crystal  space group  theory  remark  result
Sr4NaB3N6  Im-3m  ML-HSE06 hybrid DFT  -  clamped-ion dielectric permittivity ε(∞) 3.69
NH4Cl phase III  -  ML-r²SCAN+rVV10  -  hole eff. mass 2.99 m_e
Tl2Ta5Te2  I4/mmm  ML-r2SCAN meta-GGA  -  shear elastic modulus 22.1 GPa
NaSbO3/KTaO3 on a (001) LSAT substrate  -  an ML model of a dielectric-dependent hybrid + spin-orbit coupling  this method failed a lab check  VBO (first layer relative to the second layer) -0.61 eV
Pnma Sb2S3(100)/P-4m2 InGaAs2(100) [zincblende (110)]  -  ML-r²SCAN+rVV10 with HSE06 band edges  -  VBO (film relative to the substrate) -1.17 eV
SnTi2Nb3B8  P-6m2  ML-r2SCAN meta-GGA  -  formation enthalpy -0.83 eV atom⁻¹
Pd5AuAl6  Cmmm  ML-r2SCAN meta-GGA  -  incompressibility 168 GPa
Al0.875Ga0.125N/Cd0.1875Zn0.8125O on GaN(0001)  -  ML-HSE06 + spin-orbit coupling  this method failed a lab check  CBO (second layer relative to the first layer) -1.58 eV